| formula | space group | system | theory | ionization energy [eV] |
|---|---|---|---|---|
| La2ZnNiO6 | C2/m | (010) surface plane | ML-r²SCAN+U+rVV10 | 6.18 |